Surrogate-model predictions

molybdenite (MoS2) (space group P63/mmc), first-neighbour pair formed by interstitial Na and the N-on-S substitution / ML-HSE06 / binding energy (attraction positive) for N_S(-1) + Na_i(+1) → N_S–Na_i(0): 0.72 eV
rutile SnO2 (space group P42/mnm), Li_Sn substitution paired with lutetium on the tin site / ML-estimated HSE06 (remark: shallow levels aren't counted) / transition level above valence band (+1/0): 0.59 eV
monoclinic HfO2, C_Hf-Nb_Hf complex / ML-predicted HSE06 (remark: shallow levels aren't counted) / transition level above valence band (-2/-3): 4.63 eV
CuAu-I ordered InGaAs2, nearest-neighbour configuration of Fe occupying one Ga site and a vacancy on the As sublattice, an ordered alloy / surrogate HSE06 / binding energy of the 0 complex: 0.79 eV
4H-SiC, +4 state of Sn interstitial / ML-predicted r2SCAN / activation energy for migration: 3.59 eV
β-Ga2O3, Ti substituting for Ga and W on the Ga sublattice side by side / estimated HSE06 (remark: shallow levels aren't counted) / transition level above valence band (+1/0): 3.54 eV
MgO (space group Fm-3m), Al_Mg-Zr_Mg complex / surrogate HSE06 / binding energy, neutral complex from neutral partners: 0.38 eV
CdTe (space group F-43m), interstitially diffusing Au, q = -1, zinc-blende / ML-predicted HSE06 / migration energy: 0.74 eV
germanium, Zn on Ge's site next to interstitial Li / ML-predicted HSE06 / binding energy of the -1 complex: 0.71 eV
rutile GeO2, Al_Ge substitution next to interstitial carbon / ML-predicted HSE06 / association energy for Al_Ge(-1) + C_i(+1) → Al_Ge–C_i(0): 0.74 eV
BeO, interstitial As in the +3 charge state, wurtzite / ML-predicted HSE06 / hopping barrier for long-range diffusion: 2.11 eV
zircon-type HfSiO4, one C atom in place of a host O atom as a nearest neighbour of an extra Na atom between lattice sites / ML-estimated HSE06 / binding energy (positive if they attract) (Fermi level at the conduction band's bottom): -0.11 eV
alpha-Al2O3, substitutional Cd on the Al site in the first coordination shell of Zn on the Al sublattice / surrogate HSE06 / energy gain upon Cd_Al(0) + Zn_Al(+1) → Cd_Al–Zn_Al(+1): 0.28 eV
Si-I, nearest-neighbour configuration of interstitial Fe and substitutional Mn on the Si site / ML-estimated HSE06 / defect-pair binding energy for Mn_Si(0) + Fe_i(+1) → Mn_Si–Fe_i(+1): 0.79 eV
monoclinic ZrO2, nearest-neighbor pair of a vacant Zr site and Ca in place of one Zr atom / surrogate HSE06 (remark: shallow levels aren't counted) / transition level below conduction band (0/-2): 3.68 eV
wurtzite GaN, gallium interstitial next to a hydrogen atom at an interstitial site / estimated HSE06 / complex binding energy for total charge 0: 1.77 eV